Machine-learning estimates for materials that may not exist (not simulated directly):

a-As₀.₄₈Sb₀.₄₇S₀.₀₅ by ML-r2SCAN with HSE06's shift (remark: a learned potential made the glass; this method failed a lab check) → predicted Tauc-plot optical bandgap 0.30 eV
a-Ta₀.₇Ti₀.₂₆Si₀.₀₄O₂.₃₅ by ML-r2SCAN with HSE06's shift (remark: a learned potential made the glass; this method failed a lab check) → predicted Tauc-plot optical bandgap 4.40 eV
amorphous indium-selenium (25 at.% In and 75 at.% Se) by ML-r2SCAN with HSE06's shift (remark: a learned potential made the glass; this method failed a lab check) → predicted Tauc-plot optical bandgap 1.29 eV
a-Sn₀.₇Zn₀.₁₈Si₀.₁₂O₁.₈₂ by ML-r2SCAN with HSE06's shift (remark: a learned potential made the glass; this method failed a lab check) → predicted Tauc-plot optical bandgap 2.46 eV